Learned estimates of DFT results for real and hypothetical materials:

At the ML-r2SCAN+rVV10 with HSE06 band edges level, Sb-site Se in Mg₂SrSb₂ (space group P3̄m1, #164) (remark: further charges may be stable) shows a transition level above valence band (+1/0) of 1.44 eV.